# Surrogate-model predictions for possibly hypothetical materials

With ML-r²SCAN+rVV10 with HSE06 band edges, we obtain for monolayer MoS2 on Bi(0001) (remark: this method failed a lab check) an electron barrier of 0.18 eV.
Calculations on Hf3CuSn6H19I4N5 (P21) with ML-DFT-HSE06 yield an estimated band gap of 1.21 eV.
With ML-r²SCAN+rVV10 with HSE06 band edges, we obtain for Fd-3m Ge(110) on F-43m ScPtSb(110) a valence offset (film less substrate) of -0.19 eV.
With ML-DFT-r2SCAN, we obtain for the (011) facet of lead telluride Pb5Te (Imm2) a work function of 3.90 eV.